Formula & Space group & System & Theory & Remark & Result \\
\hline
B2In4Ir3O10Y12 & C2/m & - & ML-r2SCAN & - & heat of formation -2.5 eV atom⁻¹ \\
(411)-oriented C4MgNb8O8 surface & I4/mmm & - & ML-r2SCAN & - & work function 3.9 eV \\
F-43m GaSb(110) on Ia-3 Tm2O3(110) & - & - & ML-r2SCAN+rVV10 with HSE06 band edges & 4f levels left out & valence band discontinuity ΔE_v (positive if higher in GaSb) 2.9 eV \\
V & Im-3m & dilute Cr solute & ML-r2SCAN & - & E_sol relative to the pure solute element 0.0 eV \\
film of amorphous Si0.9Lu0.1O1.95 on GaAs & - & - & ML-r2SCAN with hybrid band edges & a learned potential made the glass; this method failed a lab check & conduction band discontinuity ΔE_c (positive if higher in Si0.9Lu0.1O1.95) 3.6 eV \\
Ge3STh4 & R-3m & - & ML-r2SCAN+rVV10 & - & predicted band gap 0.0 eV \\
ordered Ca2Sn0.6Ge0.4S4 & P1 & tin vacancy (VSn) & ML-r2SCAN+rVV10 with HSE06 band edges & further charges may be stable & (1+/0) donor level above the valence band 1.3 eV \\
Al0.0625Ga0.9375As0.25Sb0.75/InP on InP(110) & - & - & ML-HSE06 with spin–orbit coupling & this method failed a lab check & valence band discontinuity ΔE_v (positive if higher in Al0.0625Ga0.9375As0.25Sb0.75) 1.1 eV \\
Y3IrO6 (yttrium iridium oxide) & R-3 & strontium substitutional on yttrium (SrY), at the chemical potential limit most favorable to the defect & ML-r2SCAN with HSE06 band edges & further charges may be stable & formation energy for E_F in the middle of the band gap -0.9 eV \\
NiCo2 & P42/mnm & - & ML-r2SCAN & - & predicted band gap 0.0 eV \\
Al2La5O10Sc3Te5 & P-1 & - & ML-HSE06 & - & electronic contribution to the dielectric constant 6.0 \\
Y5Se2 & C2/c & (100) surface & ML-RPBE & - & O adsorption energy (RPBE) -3.6 eV \\
AsKNiO4 & R-3 & arsenic vacancy (VAs), at the chemical potential limit most favorable to the defect & ML-r2SCAN with HSE06 band edges & further charges may be stable & formation energy for E_F in the middle of the band gap 6.0 eV \\
interface of BaHf0.25Ti0.75O3 with BiGaO3, pseudomorphic on K0.5Ag0.5NbO3(001) & - & - & an ML model of a dielectric-dependent hybrid with spin–orbit coupling & this method failed a lab check & conduction band discontinuity ΔE_c (positive if higher in BiGaO3) 0.7 eV \\
BaGeScTe7Y2 & Cmcm & - & ML-r2SCAN+rVV10 & without LO-TO splitting & maximum zone-center phonon frequency (no LO-TO splitting) 228 cm-1 \\
intermetallic Co5Ni & Cm & - & ML-r2SCAN & - & heat of formation 0.0 eV atom⁻¹ \\
SrAgAsO4 & Cmcm & Cu on O's site & ML-r2SCAN with HSE06 band edges & further charges may be stable & (0/1-) acceptor level above the valence band 2.5 eV \\
Li3CdBi3Se8 & P21/m & - & ML-HSE06 & - & electronic contribution to the dielectric constant 11 \\
interface of β-Al1.5In0.25Ga0.25O3 with β-AlGaO3, pseudomorphic on β-Al0.75Ga1.25O3(001) & - & - & an ML model of a dielectric-dependent hybrid with spin–orbit coupling & this method failed a lab check & conduction band discontinuity ΔE_c (positive if higher in β-AlGaO3) 0.1 eV \\
interface of PbHf0.75Ge0.25O3 with CaSnO3, pseudomorphic on KNbO3(001) & - & - & an ML model of a dielectric-dependent hybrid with spin–orbit coupling & this method failed a lab check & valence band discontinuity ΔE_v (positive if higher in PbHf0.75Ge0.25O3) 1.5 eV \\
YIn3Se6 (yttrium indium selenide) & P21/m & - & ML-r2SCAN+rVV10 & - & electron effective mass m* 0.19 mₑ \\
a-SiO2/TbO_x/a-HfO2 & - & - & ML-r2SCAN & a learned potential made the glass; this method failed a lab check; the HfO2 is largely crystalline & shift in threshold voltage -0.41 V \\
Bi2BrEuO4 & P4/mmm & - & ML-r2SCAN & without LO-TO splitting & maximum zone-center phonon frequency (no LO-TO splitting) 524 cm-1 \\
copper oxysulfate & Pnnm & - & ML-r2SCAN & - & electronic contribution to the dielectric constant 4.1 \\